These calculated values have been blurred a little, so none is exact

| formula | symmetry | case | functional | remark | result |
|---|---|---|---|---|---|
| bixbyite In2O3 | - | C-on-O substitution as a nearest neighbour of substitutional Al on the In site | approximate HSE06 | Al_In–C_O(+6) may not be converged | transition level for +6/+4 relative to the VBM 1.43 eV |
| monoclinic HfO2 | - | Al_Hf substitutional defect next to a vacancy on the O sublattice | approximate HSE06 | - | fixed-charge binding energy for Al_Hf(0) + v_O(+2) → Al_Hf–v_O(+2) 1.39 eV |
| monoclinic ZrO2 | P21/c | complex of substitutional N on the O site and N substituting for O at nearest-neighbour separation | approximate HSE06 | - | energy lowering upon pairing, N_O(+2) + N_O(+2) → N_O–N_O(+4) 3.64 eV |
| bixbyite Y2O3 | - | Si substituting for Y paired with Si at an Y site | approximate HSE06 | - | binding energy (positive if they attract) (Si_Y(+1) + Si_Y(+2) → Si_Y–Si_Y(+3)) 0.06 eV |
| zinc-blende GaAs | F-43m | extra H atom between lattice sites adjacent to the In_Ga substitutional defect | approximate HSE06 | - | binding energy (positive if they attract) (Fermi level at the conduction band's bottom) 0.09 eV |
| wurtzite AlN | - | Ge_Al substitutional defect next to a single B atom replacing Al | approximate HSE06 | - | complex binding energy for total charge -1 0.94 eV |
| 2H-WS2 | P63/mmc | complex of a single Ta atom replacing W and a vacant S site at nearest-neighbour separation | approximate HSE06 | - | neutral complex dissociation energy 0.33 eV |
| Si | Fd-3m | Se migration by the vacancy mechanism, diamond-cubic, on Si's site, paired with a vacancy of Si, charge +1, unpaired electrons: 1 | approximate HSE06 | The lowest form's or the saddle's largest moves, in the smaller cell and then in HSE06, add up to over 0.8 Å, so HSE06's value is less sure | migration energy (in all three dimensions) 2.23 eV |